Surrogate-model predictions

{"compound": "Pm-3m ScPt3(100) on R-3m KDyS2(10-14)", "method": "ML-predicted r2SCAN+rVV10", "remark": "this method failed a lab check: work of separation", "work per unit area to separate the interface into two free surfaces [J m-2]": 1.54}
{"compound": "Ti5Se4(110) (I4/m)/Ru(10-10) (P63/mmc) stack", "method": "ML-predicted r2SCAN+rVV10", "work per unit area to separate the interface into two free surfaces [J m-2]": 2.69}
{"compound": "Au(110) (Fm-3m)/CdP2(100) (Pna21) stack", "method": "ML-predicted r2SCAN+rVV10", "remark": "this method failed a lab check: work of separation", "work per unit area to separate the interface into two free surfaces [J m-2]": 1.46}
{"compound": "Pm-3m Pd3Sn(100) on P-3m1 Ta2C(10-10)", "method": "ML-predicted r2SCAN+rVV10", "work per unit area to separate the interface into two free surfaces [J m-2]": 5.05}